* C$_{15}$H$_{11}$NO$_{4}$ (Cmcm): ML-hybrid DFT (HSE06) predicted electronic band gap 3.27 eV
* Si$_{16}$Ge$_{3}$Se$_{4}$S$_{34}$ (Pbcn): ML-HSE06 with spin-orbit coupling predicted electronic band gap 3.00 eV
* monoclinic CeLaTl2S4 (P2/m, #10): ML-hybrid DFT (HSE06) predicted electronic band gap 2.71 eV
* Sr$_{2}$InIO$_{6}$ (C2/m): ML-GW (G₀W₀@r2SCAN) predicted electronic band gap 2.89 eV
* GaAlSeS (P3m1): ML-evGW0 predicted electronic band gap 2.81 eV
* GeSb$_{2}$O$_{7}$ (P2$_{1}$/c): ML-hybrid DFT (HSE06) predicted electronic band gap 2.71 eV
* Sm$_{2}$MoO$_{5}$ (P4/m): ML-hybrid DFT (HSE06) (remark: 4f levels left out) predicted electronic band gap 1.47 eV
* O20H8CoLa6S8 (P-1): ML-hybrid DFT (HSE06) predicted electronic band gap 3.44 eV
* Y$_{2}$ZnPdO$_{6}$ (P2$_{1}$/c): ML-hybrid DFT (HSE06) predicted electronic band gap 3.09 eV
* RuMo7S16 (Amm2): ML-hybrid DFT (HSE06) predicted electronic band gap 0.86 eV
* PdTe$_{6}$Cl$_{2}$ (P2$_{1}$/c): ML-hybrid DFT (HSE06) predicted electronic band gap 1.16 eV
* Ti$_{8}$GeSi$_{7}$ (P-1): ML-hybrid DFT (HSE06) predicted electronic band gap 0.00 eV
* CoNpF$_{6}$ (R-3m): ML-hybrid DFT (HSE06) predicted electronic band gap 3.71 eV
* MgScBiS4 (Imma): ML-hybrid DFT (HSE06) predicted electronic band gap 2.17 eV
* Al$_{2}$NiAu$_{2}$ (R-3m): ML-hybrid DFT (HSE06) predicted electronic band gap 0.00 eV
* Zn$_{3}$Al$_{2}$As$_{4}$ (P-42m): ML-hybrid DFT (HSE06) predicted electronic band gap 1.08 eV
* Na2Zn2O3 (P21/c): ML-hybrid DFT (HSE06) predicted electronic band gap 2.74 eV
* Y$_{8}$Ni$_{3}$SnTeSe$_{6}$ (R3m): ML-hybrid DFT (HSE06) predicted electronic band gap 0.00 eV
* BaCrCu$_{2}$Te$_{8}$ (P-3m1): ML-hybrid DFT (HSE06) predicted electronic band gap 0.00 eV
* Cu$_{2}$ScNiCr$_{8}$S$_{16}$ (P-4m2): ML-hybrid DFT (HSE06) predicted electronic band gap 0.70 eV
* Ca2SI2 (R-3m): ML-HSE06+D3 predicted electronic band gap 3.73 eV
* DyPtAg (P-1): ML-hybrid DFT (HSE06) (remark: 4f levels left out) predicted electronic band gap 0.00 eV
* NaTaSi3N6 (Cmc21): ML-evGW0 predicted electronic band gap 3.72 eV
* Zn$_{2}$PdAl (P-4m2): ML-GW (G₀W₀@r2SCAN) predicted electronic band gap 0.26 eV